Estimated by a model fitted to DFT

| formula | space group | case | functional | remark | result |
|---|---|---|---|---|---|
| cubic diamond (C) | - | O on C's site next to interstitial Cr | ML-estimated HSE06 | shallow levels aren't counted | CBM-referenced depth of ε(+1/0) 2.82 eV |
| β-Ga2O3 | C2/m | interstitial Cu next to interstitial vanadium (V, which isn't a vacancy) | surrogate HSE06 | shallow levels aren't counted | (+3/+2) level's depth below the conduction band minimum 1.49 eV |
| diamond-cubic Ge | Fd-3m | interstitial Li atom in the first coordination shell of Bi on the Ge sublattice | ML-HSE06 | shallow levels aren't counted | charge transition level (+2/0) below the conduction band minimum 0.17 eV |
| α-Al2O3 | - | Se_O substitution paired with a Be atom at an interstitial site | ML-HSE06 | shallow levels aren't counted | +4/+3 thermodynamic level below the CBM 7.27 eV |